This document contains no calculations or measurements, only machine-learned estimates of what each named method would give. Some random noise has been added.

Here the neutral complex binding energy for the first-neighbour pair formed by interstitial Mn and the F-on-S substitution in WS2 (P63/mmc) is given by ML-predicted HSE06 as about 0.7 eV.
[ML-predicted HSE06] The neutral-pair binding energy for Se substituting for Te and H occupying one Te site in adjacent positions in the ZnTe lattice is 0.1 eV.
Estimated pair binding energy (neutral charge states, negative if unbound) for a single Cu atom replacing Ga immediately neighbouring one Cl atom in an interstitial position in GaAs (F-43m) (ML-predicted HSE06): about 0.82 eV.
System: As at a site normally held by Zn in the first coordination shell of the H interstitial in InGaZnO4; functional: ML-predicted HSE06; complex binding energy (sum of the two neutral formation energies minus that of the neutral pair): about 1.4 eV.
For the Al_i defect in the first coordination shell of Re at a site normally held by Hf in hafnon, HfSiO4, the binding energy (energy released when two neutral defects form a neutral pair) at the ML-predicted HSE06 level of theory is about 5.5 eV.
The ML-predicted HSE06 pair binding energy (energy of the isolated neutral defects minus that of the neutral pair) for the nearest-neighbour pair of an empty C lattice site and one Re atom in place of a host Si atom in 3C-SiC is 2.7 eV.
For the Zn_i defect captured by a vacant Te site in ZnTe, we find the ML-predicted HSE06 binding energy (separated minus paired, all defects neutral) to be 1.9 eV.
